Values estimated by a neural network for real and hypothetical materials.

| formula | space group | system | theory | remark | result |
|---|---|---|---|---|---|
| (101)-oriented Ag$_2$LaMg$_4$ surface | P4$_2$/mnm | - | ML-r2SCAN+rVV10 | - | surface energy per unit area 1.08 J/m^2 |
| F$_5$Rb$_2$Sb | Cmcm | - | ML-DFT (r2SCAN) | - | m$_h$* 11.3 mₑ |
| Ca2SnO2Se2 | C2/m | - | ML-DFT (r2SCAN) | - | electronic part of the relative permittivity (ε$_{el}$) 5.53 |
| a-Ge$_{14}$As$_{56}$Te$_{30}$ | - | - | ML-DFT (r2SCAN) | a learned potential made the glass | static k value 19.5 |
| In$_3$ZnZr$_2$ | I4$_1$md | - | ML-DFT (r2SCAN) | - | intraband plasma frequency 3.36 eV |
| Al$_5$Cu$_9$Fe$_{10}$GeSi$_8$ | Amm2 | - | ML-DFT (r2SCAN) | - | bulk resistivity at room temperature 43.9 micro-ohm cm |
| Y(0001)/1L BiOBr contact | - | - | ML-r2SCAN+rVV10 with HSE06 band edges | this method failed a lab check | φ$_{Bn}$ -0.71 eV |
| AsOSrTi | P6$_3$mc | - | ML-PBEsol+U | - | static dielectric constant 15.8 |
| F$_6$GeNa$_2$Ni | R3 | - | ML-r2SCAN+U | - | predicted VBM–CBM gap 4.02 eV |
| Ir(001)/NaCl(001) stack | - | - | ML-r2SCAN+rVV10 with HSE06 band edges | - | φ$_{Bn}$ 3.17 eV |
| Al$_2$CdS$_4$ | I$\bar{4}$2m | - | ML-r2SCAN and r2SCAN+rVV10 | - | electronic part of the relative permittivity (ε$_{el}$) 4.70 |
| Ir(001)/Sb$_2$O$_3$(100) stack | - | - | ML-r2SCAN+rVV10 with HSE06 band edges | - | φ$_{Bn}$ 1.70 eV |
| NaPbBrF2 | P4mm | - | ML-DFT (r2SCAN) | - | predicted VBM–CBM gap 3.96 eV |
| Se$_2$TeZn$_3$ | Cc | Ho at the Zn position | ML-hybrid DFT (HSE06) | further charges may be stable; 4f levels left out | trap level E$_t$ − E$_v$ (1+/0) 2.23 eV |
| Ta(110) on BN(0001) (layered boron nitride structure) | - | - | ML-r2SCAN+rVV10 | this method failed a lab check | separation work 0.43 J/m^2 |
| a-SiO$_2$/(Dy,In)O$_x$/a-HfO$_2$ (Dy:In = 50:50 in the interlayer) | - | - | ML-DFT (r2SCAN) | a learned potential made the glass; this method failed a lab check; the HfO2 is largely crystalline | gate threshold voltage shift -0.249 V |
| RbKCl2 | C2/c | - | ML-r2SCAN+rVV10 | - | predicted VBM–CBM gap 5.62 eV |
| a-Si$_{0.71}$Y$_{0.29}$O$_{1.15}$N$_{0.47}$ | - | - | ML-DFT (r2SCAN) | a learned potential made the glass | energy of formation (E$_{form}$) -2.57 eV per atom |
| BaFe$_3$O$_{12}$Ti$_4$ | Im$\bar{3}$ | Fe and Ti on each other's sites, charge: 0 | ML-r2SCAN+U | - | ΔE for site exchange of a nearby atom pair 0.86 eV |
| Ca$_2$ClCo$_2$ | R$\bar{3}$m | - | ML-DFT (r2SCAN) | - | shear modulus G 23.6 GPa |
| Ba$_4$CaCeNb$_2$O$_{12}$ | P$\bar{3}$m1 | - | ML-DFT (r2SCAN) | - | predicted VBM–CBM gap 2.63 eV |
| a-Si$_{0.67}$Ca$_{0.33}$O$_{0.7}$N$_{0.646}$ | - | - | ML-r2SCAN+rVV10 | a learned potential made the glass | formation energy relative to the pure elements -2.20 eV per atom |
| Ra2Nb2O7 | Cmc21 | - | ML-r2SCAN+rVV10 | - | m$_h$* 3.6 mₑ |
| interface of In$_x$Ga$_{1-x}$P (x = 0.5) with Al$_{0.25}$Ga$_{0.75}$As$_{0.875}$Sb$_{0.125}$ (substrate: GaP(001)) | - | - | ML-HSE06+SOC | this method failed a lab check | electron barrier from In$_{0.5}$Ga$_{0.5}$P into Al$_{0.25}$Ga$_{0.75}$As$_{0.875}$Sb$_{0.125}$ -0.01 eV |